* In0.5Ga0.5P/Al0.3125Ga0.6875As0.1875P0.8125 on In0.25Al0.75As(001): ML-HSE06 + SOC (remark: this method failed a lab check) conduction band lineup (Al0.3125Ga0.6875As0.1875P0.8125 measured from In0.5Ga0.5P) -0.1 eV
* GaSb/Hg0.1875Zn0.5625Cd0.125Mg0.125Se heterojunction on a (001) InP substrate: ML-HSE06 + SOC (remark: this method failed a lab check) conduction band lineup (Hg0.1875Zn0.5625Cd0.125Mg0.125Se measured from GaSb) -0.7 eV
* AlxGa1−xAs (x = 0.75)/In0.1875Al0.8125As0.5625P0.4375 heterojunction on a (001) GaAs substrate: ML-HSE06 + SOC (remark: this method failed a lab check) conduction band lineup (In0.1875Al0.8125As0.5625P0.4375 measured from Al0.75Ga0.25As) -0.2 eV
* Hg0.6875Cd0.0625Mg0.25S0.875Se0.125/Al0.1875Ga0.8125As on ZnS0.5Se0.5(001): ML-HSE06 + SOC (remark: this method failed a lab check) conduction band lineup (Al0.1875Ga0.8125As measured from Hg0.6875Cd0.0625Mg0.25S0.875Se0.125) 1.3 eV
* In0.5Al0.125Ga0.375As/InP heterojunction on a (001) In0.375Al0.625As substrate: ML-HSE06 + SOC (remark: this method failed a lab check) conduction band lineup (InP measured from In0.5Al0.125Ga0.375As) 0.2 eV
* Si1−xGex (x = 0.21875)/In0.8125Ga0.1875As0.625P0.375 heterojunction on a (110) Ge substrate: ML-HSE06 + SOC (remark: this method failed a lab check) conduction band lineup (In0.8125Ga0.1875As0.625P0.375 measured from Si0.78125Ge0.21875) 0.0 eV
* InxGa1−xP (x = 0.3125)/AlAs1−xSbx (x = 0.4375) heterojunction on a (110) Ge0.875Sn0.125 substrate: ML-HSE06 + SOC (remark: this method failed a lab check) conduction band lineup (AlAs0.5625Sb0.4375 measured from In0.3125Ga0.6875P) 0.1 eV
* InxGa1−xAs (x = 0.6875)/In0.1875Al0.8125As0.5625Sb0.4375 heterojunction on a (001) GaAs substrate: ML-HSE06 + SOC (remark: this method failed a lab check) conduction band lineup (In0.1875Al0.8125As0.5625Sb0.4375 measured from In0.6875Ga0.3125As) 0.6 eV
* Al0.875Ga0.125As0.375Sb0.625/ZnTe heterojunction on a (001) InP substrate: ML-HSE06 + SOC (remark: this method failed a lab check) conduction band lineup (ZnTe measured from Al0.875Ga0.125As0.375Sb0.625) 0.3 eV
* ZnS0.25Se0.75/In0.375Al0.625As on GaAs(110): ML-HSE06 + SOC (remark: this method failed a lab check) conduction band lineup (In0.375Al0.625As measured from ZnS0.25Se0.75) 0.1 eV
* In0.25Al0.0625Ga0.6875P/Ge1−xSnx (x = 0.0625) heterojunction on a (110) Si substrate: ML-HSE06 + SOC (remark: this method failed a lab check) conduction band lineup (Ge0.9375Sn0.0625 measured from In0.25Al0.0625Ga0.6875P) -0.4 eV
* Si1−xGex (x = 0.40625)/Zn heterojunction on a (001) Si substrate: ML-HSE06 + SOC (remark: this method failed a lab check) conduction band lineup (Zn measured from Si0.59375Ge0.40625) 0.1 eV
* Al0.625Ga0.375As0.1875P0.8125/InP heterojunction on a (001) GaAs substrate: ML-HSE06 + SOC (remark: this method failed a lab check) conduction band lineup (InP measured from Al0.625Ga0.375As0.1875P0.8125) -0.1 eV
* In0.5625Al0.4375As0.125P0.875/MgS1−xTex (x = 0.6875) heterojunction on a (001) GaAs substrate: ML-HSE06 + SOC (remark: this method failed a lab check) conduction band lineup (MgS0.3125Te0.6875 measured from In0.5625Al0.4375As0.125P0.875) 0.1 eV
* GaAs/GaAs1−xSbx (x = 0.75) heterojunction on a (001) GaAs substrate: ML-HSE06 + SOC (remark: this method failed a lab check) conduction band lineup (GaAs0.25Sb0.75 measured from GaAs) 0.2 eV
* In0.1875Al0.6875Ga0.125N/In0.125Al0.25Ga0.625N heterojunction on a (10−10) AlN substrate: ML-HSE06 + SOC (remark: this method failed a lab check) conduction band lineup (In0.125Al0.25Ga0.625N measured from In0.1875Al0.6875Ga0.125N) -0.3 eV